{"compound": "SrZrO3/LaInO3 on PrScO3(001)", "method": "an ML model of a dielectric-dependent hybrid+SOC", "remark": "this method failed a lab check", "VBO (SrZrO3 relative to LaInO3) [eV]": -0.72}
{"compound": "β-AlGaO3/β-Al1.5Ga0.5O3 on β-Ga2O3(−201)", "method": "an ML model of a dielectric-dependent hybrid+SOC", "remark": "this method failed a lab check", "VBO (β-AlGaO3 relative to β-Al1.5Ga0.5O3) [eV]": 0.18}
{"compound": "BaxSr1−xHfO3 (x = 0.5)/KNbO3 interface on a (001) K0.5Ag0.5NbO3 substrate", "method": "an ML model of a dielectric-dependent hybrid+SOC", "remark": "this method failed a lab check", "VBO (Ba0.5Sr0.5HfO3 relative to KNbO3) [eV]": -0.28}
{"compound": "β-AlxIn1−xGaO3 (x = 0.75)/β-(AlxGa1−x)2O3 (x = 0.625) interface on a (−201) β-Ga2O3 substrate", "method": "an ML model of a dielectric-dependent hybrid+SOC", "remark": "this method failed a lab check", "VBO (β-Al0.75In0.25GaO3 relative to β-Al1.25Ga0.75O3) [eV]": 0.34}
{"compound": "SrTixGe1−xO3 (x = 0.25)/PbZrxHf1−xO3 (x = 0.75) interface on a (001) KNbO3 substrate", "method": "an ML model of a dielectric-dependent hybrid+SOC", "remark": "this method failed a lab check", "VBO (SrTi0.25Ge0.75O3 relative to PbZr0.75Hf0.25O3) [eV]": -0.61}
{"compound": "BaZr0.75Ti0.25O3/PbTiO3 on KTaO3(001)", "method": "an ML model of a dielectric-dependent hybrid+SOC", "remark": "this method failed a lab check", "VBO (BaZr0.75Ti0.25O3 relative to PbTiO3) [eV]": -1.30}
{"compound": "BaSn0.5Ge0.5O3/La0.5Y0.5Al0.5Lu0.5O3 on BaTiO3(001)", "method": "an ML model of a dielectric-dependent hybrid+SOC", "remark": "this method failed a lab check", "VBO (BaSn0.5Ge0.5O3 relative to La0.5Y0.5Al0.5Lu0.5O3) [eV]": -0.48}
{"compound": "KTaO3/K0.5Na0.5TaO3 on KNbO3(001)", "method": "an ML model of a dielectric-dependent hybrid+SOC", "remark": "this method failed a lab check", "VBO (KTaO3 relative to K0.5Na0.5TaO3) [eV]": -0.03}